Estimates, from a fitted model

Each compound, then its ML-estimated bandgap [electronvolts]
ZnH6SO7: 6.64
Cd0.85Zn0.15Te: 1.61
Cs2Sn(HfS3)2: 1.77
CaAg0.04Au1.96O4: 2.13
Cu(TaO3)2: 2.59
neodymium diselenide: 1.00
Cs2PPdI9: 1.39
Li3PSe3: 2.70